Rough figures, taken from calculations and perturbed at random

| formula | space group | case | method | remark | result |
|---|---|---|---|---|---|
| polar orthorhombic hafnium dioxide | Pca2<sub>1</sub>, No. 29 | vacancy-fluorine pair (V<sub>Hf</sub>–F<sub>O</sub>) | approximate HSE | F_O–v_Hf can rearrange into a lower defect; v_Hf(-4) may not be converged; v_Hf can rearrange into a lower defect | binding energy (positive if they attract) (F_O(+1) + v_Hf(-4) → F_O–v_Hf(-3)) 1.59 eV |
| α-quartz SiO2 | P3221 | C on Si's site next to Sn on Si's site | approximate HSE | - | binding energy (positive if they attract) (C_Si(+1) + Sn_Si(0) → C_Si–Sn_Si(+1)) 0.56 eV |
| zinc-blende SiGe | - | hydrogen-arsenic pair (H<sub>i</sub>–As<sub>Si</sub>), compositionally ordered alloy | approximate HSE | As_Si–H_i(0) can rearrange into a lower defect; As_Si–H_i can rearrange into a lower defect | binding energy (positive if they attract) (As_Si(+1) + H_i(-1) → As_Si–H_i(0)) 0.64 eV |
| diamond-cubic germanium | - | indium-gallium pair (In<sub>Ge</sub>–Ga<sub>Ge</sub>) | approximate HSE | - | binding energy (positive if they attract) (Ga_Ge(-1) + In_Ge(-1) + 2 h⁺ → Ga_Ge–In_Ge(0)) -0.25 eV |